Estimates, from a fitted model

Columns: ML-estimated elastic constant C11 [GPa]; ML-estimated total thermal conductivity [W/(cm K)]; ML-estimated Young's modulus E [GPa]; ML-estimated mean atomic volume [Å³]
GeAu3 is 151 0.25 57 17.03
Ni2FeAsO6 is 299 0.069 205 10.15
NiLiF3 is 145 0.043 110 10.00
cubic As7Mo3 (Im-3m, no. 229) is 251 0.077 214 17.10
Te4S3O17 is 98 0.018 61 13.92
Mg0.06Nb0.94PbO3 is 175 0.015 115 13.80
LaGe12Ru4 is 218 0.028 174 17.29
Sn2Ni2TbC is 192 0.17 133 16.51
Pd19Zr is 238 0.44 140 15.10
Fe2.55Pd5.45 is 233 0.70 168 14.14
Nb0.1V0.9Se2 is 96 0.025 47.2 20.1
Al0.8Co6.26Ni0.06W0.88 is 282 0.20 265 11.54
cubic Fe0.34Ni0.66 (Fm-3m, no. 225) is 226 1.3 202 11.41
Hg3In6ZnSe13 is 48.4 0.012 44.1 27.6
cubic GaMnRh2 (Fm-3m, no. 225) is 229 0.21 189 13.80
Hf0.93Se0.12S1.88 (P-3m1) is 142 0.055 65 22.5
Te0.92Ta0.08S2 is 29.0 0.015 26.2 26.8
V0.28Ge0.72O2 is 261 0.073 236 10.35
Be3Eu2K2S7 is 83 0.024 53 21.7
Ba5P3O12F is 107 0.017 84 16.16
Fe0.34Mn0.66 is 188 0.14 210 12.08
Ca3.49Nd0.51Bi3 is 81 0.010 58 32.0
Fe0.86Ni0.14 is 198 0.67 180 11.90
Sr0.0632Mn0.0158Cd0.3Pb0.621F2 is 101 0.008 60 15.40